According to ML-r2SCAN meta-GGA, Ag1 La1 Pd4 (P6_3/mmc) has a Drude plasma frequency of 3.36 eV.

According to ML-r²SCAN+rVV10 with HSE06 band edges, monolayer MoSe2 on Pt(110) (remark: this method failed a lab check) has an electron barrier height of 0.94 eV.

At the ML-HSE06 hybrid DFT level, S4 Sn1 Ti1 (P2/m) shows a predicted band gap Eg of 0.62 eV.

According to ML-r2SCAN meta-GGA, Al3 Au5 Ga6 Pt6 Th4 (P4/mmm) has a modulus of rigidity (G) of 44.4 GPa.

At the ML-r²SCAN with HSE06's shift level, amorphous Nb85Ni15 oxide (remark: a learned potential made the glass; this method failed a lab check) shows a predicted Tauc-plot optical bandgap of 4.10 eV.

According to ML-r²SCAN+rVV10 with HSE06 band edges, a Tl(0001) coating on TiO2-terminated BaTiO3(001) (cubic perovskite structure) has an electron barrier height of -0.03 eV.

At the ML-r2SCAN meta-GGA level, B3 Co1 Nb3 (Cmcm) shows a modulus of rigidity (G) of 195 GPa.

At the ML-r²SCAN+rVV10 level, a CuZn(110) coating on TiO2-terminated BaTiO3(001) (cubic perovskite structure) (remark: this method failed a lab check) shows an ideal work of separation of 1.09 J m-2.

At the ML-r2SCAN meta-GGA level, Al3 Ti2 V2 (Cmmm) shows a formation enthalpy of -0.32 eV atom⁻¹.

At the ML-r²SCAN with HSE06 band edges level, a NbH2/Ge(100) Schottky junction (remark: this method failed a lab check) shows an electron barrier height of 0.55 eV.

At the ML model of the study of a defect (r²SCAN, against HSE06's band edges, with one trapped carrier's self-interaction removed) level, interstitial H in Ca2SiO4 (I4/mmm) (remark: further charges may be stable) shows an energy of formation of the defect with the Fermi energy at the gap centre, in the growth limit that favours it of 2.14 eV.

According to ML-r²SCAN+rVV10 with HSE06 band edges, an InSe(0001) [P6_3/mmc]/Si(100) heterostructure, coincidence cell 4 has a band offset VBM(film) − VBM(substrate) of -0.01 eV.

At the ML-r²SCAN+rVV10 level, Rh5CuIn4Ga2 (Pmmn) shows a predicted band gap Eg of 0.00 eV.

At the ML-r²SCAN with HSE06 band edges level, a ZrRu2/InAlAs2(001) Schottky junction (remark: this method failed a lab check) shows an electron barrier height of 0.49 eV.

At the ML-r²SCAN+D3 level, amorphous Cd38As15Te47 (remark: a learned potential made the glass) shows a formation energy per atom of -0.42 eV atom⁻¹.

At the ML-r2SCAN meta-GGA level, In1 La3 Te6 (0001) (R3) shows a surface energy γ of 0.15 J m-2.

At the ML-r²SCAN+rVV10 level, non-crystalline Si35.5Ge3.1O30.1N31.3 (remark: a learned potential made the glass) shows a gravimetric density of 2.88 g/cm^3.

At the ML-r2SCAN meta-GGA level, Ag1 La1 O1 S1 (P4bm) shows a high-frequency dielectric constant of 6.15.

At the ML-r²SCAN+rVV10 level, non-crystalline Hf19.2La11.4Al8.6O45.6N15.2 (remark: a learned potential made the glass) shows a formation energy per atom of -3.10 eV atom⁻¹.

According to ML-r2SCAN meta-GGA, Mg35Zr7V3W (P4/mmm) has a bulk modulus of 50.5 GPa.

According to ML-r2SCAN meta-GGA, amorphous Fe58B13Co29 (remark: a learned potential made the glass; the modulus is about 15% above a fully relaxed glass's) has a Young's modulus (Y) of 165 GPa.

At the ML-r2SCAN meta-GGA level, amorphous cobalt-nickel-niobium-yttrium (41 at.% Co, 25 at.% Ni, 22 at.% Nb and 12 at.% Y) (remark: a learned potential made the glass) shows a formation energy per atom of 0.00 eV atom⁻¹.

According to ML-r2SCAN meta-GGA, orthorhombic GdScO3 has an isotopically pure average lattice thermal conductivity at 300 K (r2SCAN, BTE) of 4.2 W/mK.

At the ML-r²SCAN+rVV10 level, C14H8Ag2N8 (P-1) shows a bulk modulus of 21.0 GPa.

According to ML-r²SCAN+rVV10, bilayer Cu2Se5 (remark: this method failed a lab check) has a W_sep of 0.411 J m-2.

According to ML-r²SCAN+rVV10, Ta2Be3Zn (P63/mmc) has a formation enthalpy of -0.23 eV atom⁻¹.

According to ML-r²SCAN with HSE06 band edges, Br_O in H1 O8 P2 Rb1 Zn2 (P-1) (remark: further charges may be stable) has an E(0/−) - E_VBM of 3.80 eV.

According to ML-HSE06 hybrid DFT, Ac1 Nb3 O24 P6 (R3) has a predicted band gap Eg of 4.66 eV.

At the ML-r2SCAN meta-GGA level, Pt2 Sn1 (100) (Pnma) shows a work function φ of 4.80 eV.

At the ML-HSE06 hybrid DFT level, Ac3 Br1 O4 (Cmcm) shows a predicted band gap Eg of 4.37 eV.

At the ML-r2SCAN meta-GGA level, Ca1 Sb2 Ti1 (01-11) (P-3m1) shows a work function φ of 3.88 eV.

According to ML-HSE06 hybrid DFT, Rb1 Sb1 Se1 (P1) has a high-frequency dielectric constant of 5.56.